These calculated values have been blurred a little, so none is exact

{"formula": "4H-SiC", "sg": "P6_3mc, No. 186", "case": "Al-on-Si substitution", "xc": "approximate HSE06", "acceptor level (0/-) below Ec [eV]": 2.82}
{"formula": "monoclinic HfO2", "case": "C–W defect pair (C_{O}–W_{Hf})", "xc": "approximate HSE06", "remark": "the host may rearrange around C_O–W_Hf(+4); C_O–W_Hf can rearrange into a lower defect", "transition level (4+/2+) above Ev [eV]": 2.1}